Estimates, from a fitted model

Columns: ML-estimated forbidden gap [eV]; ML-estimated bulk modulus [GPa]; ML-estimated highest phonon frequency [cm^-1]; ML-estimated melting temperature [K]; ML-estimated enthalpy of formation [eV/atom]
Zn2.85Mn0.15W2O9 | 3.39, 118, 926, 1427, -2.05
K0.05Na0.95Mo6Br13 | 2.11, 17.3, 327, 748, -0.86
KLi0.8Na0.2Te | 2.85, 20.5, 326, 1051, -1.20
BiPbIN2 | 1.21, 44.0, 612, 849, 0.10
CdSe0.24S0.76 | 2.21, 59, 291, 1595, -0.77
EuCd2Sb1.7As0.3 | 0.51, 42.8, 155, 1161, -0.62
C3SrMnN3 [R-3] | 2.78, 43.4, 2030, 958, -0.31
Ba4Ge3Br2O9 | 4.58, 56, 838, 1635, -2.59